a largely disordered Y3Mo/Al2O3 stack, interfacial oxygen 4.5 nm⁻² was studied in ML-r²SCAN (remark: a learned potential made the glass), where its unrelaxed work of separation equals 3.56 J m-2.
a largely disordered Ca3Nb/Al2O3 stack, interfacial oxygen 4.5 nm⁻² was studied in ML-r²SCAN (remark: a learned potential made the glass), where its unrelaxed work of separation equals 2.90 J m-2.
Within ML-r²SCAN, a TlV/HfO2 stack, interfacial oxygen 4.5 nm⁻² (remark: a learned potential made the glass) is found to have an unrelaxed work of separation of 2.10 J m-2.
crystalline TiAlN2 on amorphous ZrO2 with 2 O/nm² between them was studied in ML-r²SCAN (remark: a learned potential made the glass), where its unrelaxed work of separation equals 4.24 J m-2.